To the reader: each result here is what a machine-learned model estimates the named functional would give, not a calculation or measurement. Some random noise has been added.

The surrogate HSE06 result for the neutral complex binding energy of Ga on a host lattice site next to the Cl interstitial in Ge (Fd-3m) is 0.90 eV.
The entry for Ru(0001) on B-ended ZrB2(0001) (aluminium diboride structure) with 1.4e15 O atoms per square centimetre trapped beneath the film (remark: not checked against measurements) records the surrogate r2SCAN interfacial work of separation (both surfaces relaxed, impurity retained by the one that binds it more strongly) as about 0.40 J/m².
With the surrogate HSE06 functional, the incremental interstitial binding energy for Ni at an interstitial site added to the vacancy-dopant cluster Sb4V in germanium (remark: all defects neutral) works out to 1.85 eV.
Based on surrogate HSE06, the total neutral-cluster binding energy for the C3V cluster in germanium is estimated at 0.5 eV.
For Ta-ended TaN(0001) (tungsten carbide structure) coated with Ni(111), with 3.0e14 atoms/cm² of Al at the boundary (remark: not checked against measurements), the surrogate r2SCAN relaxed separation energy per unit area is 5.5 J/m2.
Within the surrogate r2SCAN approximation, the dopant segregation energy (positive if the dopant prefers the semiconductor interior to every interface site) for Ni at an interstitial site sitting between the amorphous Al0.9Mg0.1O1.45 film and the SiGe(001) surface (remark: an idealized interface; a learned potential made the glass) takes the value -0.13 eV.
The value we adopt for the surrogate HSE06 pairing energy (isolated neutral defects minus neutral pair, positive if bound) of substitutional Hf on the Ge site directly beside one Ta atom in an interstitial position in SiGe is 1.3 eV.
Density functional theory with surrogate HSE06 puts the trapping energy (energy released when the neutral cluster binds one more neutral interstitial) for an interstitial Li atom attached to the Ge3V cluster in silicon at about 2.12 eV.
In surrogate r2SCAN, the segregation energy per atom (most stable interface position minus a position inside the semiconductor) associated with the B_i defect at the Ge(110) face beneath a layer of V3Ge (relaxed from COD 1538974) (remark: an idealized interface) is -3.53 eV.
Density functional theory with surrogate HSE06 puts the pairing energy (isolated neutral defects minus neutral pair, positive if bound) for the Zn_i defect next to substitutional La in Ge (Fd-3m) at 2.2 eV.
Method: surrogate HSE06; property: neutral-state binding energy; structure: a single Mo atom replacing W paired with O occupying one S site at nearest-neighbour distance in WS2 (P63/mmc); value: 0.2 eV.
Our surrogate HSE06 estimate of the binding energy (separated minus paired, all defects neutral) for the nearest-neighbour configuration of an extra Pt atom between lattice sites and the Mo_Ca substitutional defect in fluorite CaF2 is 1.99 eV.
With exchange and correlation described by surrogate HSE06, the pair stabilization energy (energy saved by combining two neutral defects into a neutral complex) for a single H atom replacing O and a single Nb interstitial on neighbouring sites in monoclinic ZrO2 is about 2.2 eV.
The short answer is that the surrogate HSE06 binding energy (separated minus paired, all defects neutral) for the first-neighbour pair formed by the Cu-on-Ge substitution and the vanadium interstitial in SiGe (F-43m) is 2.2 eV.
Property: defect-defect binding energy; system: silicon containing Mg occupying one Si site and a substitutional vanadium atom as nearest neighbours (remark: all defects neutral); surrogate HSE06 value: about 2.31 eV.
